Estimates for ideal, clean interfaces

layered antiperovskite Na₄OI₂(001) grown on cubic KBr(100) / ML-predicted r²SCAN+rVV10 / separation work 0.33 J m-2
cubic YB₆(110) grown on orthorhombic SnS(100) / ML-predicted r²SCAN+rVV10 (remark: this method failed a lab check: work of separation) / separation work 0.86 J m-2